## calcium titanium nickel phosphide (CaTiNiP2) in I-4m2
ML-DFT-r2SCAN results
unscreened Drude ħω_p: 1.3 eV

## Sr-Zn-Al compound Sr2ZnAl2 in C2/m
ML-DFT-r2SCAN results
unscreened Drude ħω_p: 3.0 eV

## ordered Hf0.75Zr0.25C in Cmmm
ML-DFT-r2SCAN results
unscreened Drude ħω_p: 3.5 eV

## Si4In3Sn in R-3m
ML-DFT-r2SCAN results
unscreened Drude ħω_p: 4.9 eV

## yttrium copper antimonide (Y2Cu2Sb) in P4/mbm
ML-DFT-r2SCAN results
unscreened Drude ħω_p: 3.1 eV

## Fe-Ru-Al compound FeRuAl2 in P2/m
ML-DFT-r2SCAN results
unscreened Drude ħω_p: 3.1 eV

## In2TeS in I41/amd
ML-r2SCAN+rVV10 results
unscreened Drude ħω_p: 5.3 eV

## Ba-Rh-Ga compound Ba2RhGa in R3m
ML-r2SCAN+rVV10 results
unscreened Drude ħω_p: 2.6 eV

## zirconium rhodium silicide (ZrRhSi) in P-62m
ML-DFT-r2SCAN results
unscreened Drude ħω_p: 2.7 eV

## Y-Ba-Pd-In compound YBaPdIn in F-43m
ML-DFT-r2SCAN results
unscreened Drude ħω_p: 4.0 eV

## Er2Mn2GaPd9Ru2 in P1
ML-DFT-r2SCAN results
unscreened Drude ħω_p: 2.5 eV

## scandium rhodium nickel carbide (Sc2Rh4Ni2C) in I4/mmm
ML-DFT-r2SCAN results
unscreened Drude ħω_p: 3.7 eV